Estimates, from a fitted model

# ML-estimated elastic constant C33 [GPa]; ML-estimated shear modulus [GPa]; ML-estimated average atomic volume [Å^3]
Er₀.₉₇La₀.₀₃ = 81, 28, 30.7
Pr₃HfSe₂N₃ = 145, 50, 20.1
GdIrAl₄Ge₂ = 173, 60, 18.67
Mg₀.₀₃₅Zr₀.₀₁₀₅Hf₀.₀₂₄₅Al₀.₉₃N = 337, 110, 10.72
CrBO₂ = 348, 100, 8.93
K₂Fe₃SiF₁₂ = 77, 25, 13.63
MnNi2B2C = 348, 90, 8.90
FeClO4 = 42.7, 20, 13.92
Ru₀.₂Gd₀.₈O₂ = 224, 61, 13.09
NaMg₂ = 47.5, 12, 27.2
Ag₇Se₄ = 89, 15, 20.5
B₄SiPt = 473, 140, 9.45
Mo₅GeP₂ = 383, 110, 14.44
Mo₅GeB₂ = 397, 140, 12.71
Pr₁.₉Sr₀.₁MnO₄ = 212, 62, 13.99
Li₂DyB₂C = 176, 68, 11.69
Mn₀.₉₈Mg₀.₀₁Ca₀.₀₀₂Ba₀.₀₀₈CO₃ = 129, 47, 10.40
VGe2 = 332, 110, 14.89
ReO6 = 27.0, 10, 15.34
W₅Si₂S = 391, 110, 14.56
Zr₀.₃Ti₀.₇ = 171, 38, 19.35